Surrogate-model predictions

formula  symmetry  case  method  result
wurtzite AlN  P63mc  vacancy of Al next to interstitial Be  estimated HSE06 hybrid DFT  binding energy of the complex for V(Al) (q = -2) + Be(i) (q = +2) -> (V(Al)–Be(i)) (q = 0) (isolated defects minus complex) 5.2 eV
silicon (Si)  -  Au-Sc pair (AuSi–ScSi)  surrogate HSE06 hybrid DFT  binding energy of the complex for Au(Si) (q = 0) + Sc(Si) (q = -1) -> (Au(Si)–Sc(Si)) (q = -1) (isolated defects minus complex) 1.18 eV
gallium nitride (GaN)  -  Sr-vacancy pair (SrGa–VN)  estimated HSE06 hybrid DFT  binding energy of the complex for Fermi energy at mid-gap (isolated defects minus complex) 1.68 eV
HZO (HfZrO4)  Pc  Re-Ti pair (ReZr–TiHf), alloy with ordered site occupancy  ML-HSE06 hybrid DFT  binding energy of the complex for Re(Zr) (q = +3) + Ti(Hf) (q = 0) -> (Re(Zr)–Ti(Hf)) (q = +3) (isolated defects minus complex) 0.29 eV
monoclinic zirconia  -  Be-Ti pair (BeZr–TiZr)  ML-HSE06 hybrid DFT  binding energy of the complex for Fermi energy at the conduction band edge (isolated defects minus complex) -0.27 eV
rutile SnO2  -  Al on Sn's site next to Re on Sn's site  ML-predicted HSE06 hybrid DFT  binding energy of the complex for neutral defects (isolated defects minus complex) 2.65 eV
alpha-alumina  R-3c  F-Ta pair (FO–TaAl)  ML-HSE06 hybrid DFT  binding energy of the complex for Fermi energy at the conduction band edge (isolated defects minus complex) 2.53 eV
α-calcium fluoride  -  Sn-F pair (Sn(Ca)–F(i))  ML-predicted HSE06 hybrid DFT  binding energy of the complex for Sn(Ca) (q = +2) + F(i) (q = -1) -> (Sn(Ca)–F(i)) (q = +1) (isolated defects minus complex) 1.33 eV
A-type lanthanum oxide  -  As-P pair (AsLa–PO)  ML-estimated HSE06 hybrid DFT  binding energy of the complex for As(La) (q = +2) + P(O) (q = +1) -> (As(La)–P(O)) (q = +3) (isolated defects minus complex) 2.12 eV
α-quartz silica  -  Lu-Na pair (Lu(Si)–Na(i))  surrogate HSE06 hybrid DFT  binding energy of the complex for neutral defects (isolated defects minus complex) 6.89 eV
monoclinic hafnium oxide  P2_1/c  B-N pair (B(Hf)–N(i))  surrogate HSE06 hybrid DFT  binding energy of the complex for B(Hf) (q = -1) + N(i) (q = +1) -> (B(Hf)–N(i)) (q = 0) (isolated defects minus complex) 2.17 eV
4H-silicon carbide  -  Pd-vacancy pair (PdC–VC)  surrogate HSE06 hybrid DFT  binding energy of the complex for neutral defects (isolated defects minus complex) 2.85 eV
Cu2O  Pn-3m  Y on Cu's site next to interstitial F  estimated HSE06 hybrid DFT  binding energy of the complex for neutral defects (isolated defects minus complex) 1.99 eV
zinc-blende InP  F-43m  Ga on P's site next to N on P's site  ML-estimated HSE06 hybrid DFT  binding energy of the complex for Ga(P) (q = -2) + N(P) (q = 0) -> (Ga(P)–N(P)) (q = -2) (isolated defects minus complex) 0.19 eV
magnesium oxide (MgO)  -  Al-Mg pair (Al(Mg)–Mg(i))  surrogate HSE06 hybrid DFT  binding energy of the complex for Al(Mg) (q = +1) + Mg(i) (q = 0) -> (Al(Mg)–Mg(i)) (q = +1) (isolated defects minus complex) 0.6 eV
diamond (carbon)  -  Mg-Na pair (MgC–NaC)  ML-predicted HSE06 hybrid DFT  binding energy of the complex for Fermi energy at the conduction band edge (isolated defects minus complex) 0.75 eV